Throughout this document, values are a machine-learned model's estimates of what the named functional would produce, not calculations or measurements. Some random noise has been added.

ML-estimated HSE06 | the nearest-neighbour configuration of the Ru interstitial and one Al atom in an interstitial position in polar orthorhombic HfO2 | defect-pair binding energy (all species neutral, positive for attraction) | 0.5 eV
The ML-estimated HSE06 number for the complex binding energy (sum of the two neutral formation energies minus that of the neutral pair) of the nearest-neighbour configuration of substitutional Te on the As site and an interstitial Ti atom in AlAs (F-43m) is -0.13 eV.
Density functional theory with ML-estimated HSE06 puts the defect-defect binding energy for a single Fe interstitial and the Br_S substitutional defect on neighbouring sites in zinc-blende ZnS (remark: all defects neutral) at 0.28 eV.
Method: ML-estimated HSE06; property: pair binding energy; structure: substitutional Na on the Hf site and a single vanadium interstitial side by side in hafnon, HfSiO4 (remark: all defects neutral); value: 9.0 eV.
At the ML-estimated HSE06 level, the defect-defect binding energy for an extra Sc atom between lattice sites trapped at the O monovacancy in GeO2 (P3121) (remark: all defects neutral) is 2.3 eV.
Turning to SnO2 (P42/mnm) with the O monovacancy sitting right next to Bi at a site normally held by Sn (remark: all defects neutral), the ML-estimated HSE06 defect-defect binding energy amounts to 1.2 eV.
Checked the ML-estimated HSE06 pair binding strength (energy by which the neutral pair lies below its separate neutral constituents) for Si at a site normally held by As and the Mn-on-Ga substitution side by side in zinc-blende GaAs and got 0.18 eV.
For a single Mn atom replacing Sr next to N at an interstitial site in tetragonal SrTiO3, ML-estimated HSE06 gives the pair binding energy (energy of the isolated neutral defects minus that of the neutral pair) as 4.8 eV.
Next is the nearest-neighbour configuration of the Zr_i defect and a single Ta atom replacing Cu in Cu2O (remark: all defects neutral), where ML-estimated HSE06 puts the defect-pair binding energy at about 1.00 eV.
The pair stabilization energy (energy saved by combining two neutral defects into a neutral complex) that ML-estimated HSE06 assigns to an interstitial Na atom adjacent to Co at an interstitial site in wurtzite AlN is about 1.2 eV.
ML-estimated HSE06 | the nearest-neighbour pair of one B atom in an interstitial position and substitutional Sc on the Si site in zircon, ZrSiO4 | neutral complex binding energy | 6.92 eV
For reference, the ML-estimated HSE06 binding energy (energy released when two neutral defects form a neutral pair) for an interstitial Ta atom next to an extra H atom between lattice sites in ZnS is about 2.3 eV.
